Estimates, from a fitted model

ML-estimated enthalpy of formation ΔH_f [eV per atom]:
Nb2FePd = -0.19
HSe6 = 0.07
N2Sn3Sr9 = -0.74
RhSSn = -0.58
Pr4Sb5Sr4 = -1.11
BaF6Ru (No. 148) = -2.85
Gd2.97V0.03Fe5O12 = -2.55
Sb3Rh5O15 = -1.25
Al3Li5 = -0.15
Si2Ir = -0.50
K8S6Zr = -1.52
Ta3Si2 = -0.57
La5Pd4 = -0.78
terbium(III) hydride = -0.63
BrClPdSe = -0.41
BaCrS4 = -1.20